At the ML-r2SCAN+rVV10 with HSE06 band edges level, the PbO (001)–Re (0001) interface shows an Ec − EF at the interface of 0.61 eV.

At the ML-r2SCAN+rVV10 with HSE06 band edges level, the Bi2O3 (−101)–Ni (111) interface shows an Ec − EF at the interface of 1.53 eV.